Surrogate-model predictions

{"formula": "Pm-3m LuPd(111) on I4/mmm VNi3(112)", "xc": "surrogate r2SCAN+rVV10", "work of separation (WoS) [J m⁻²]": 3.52}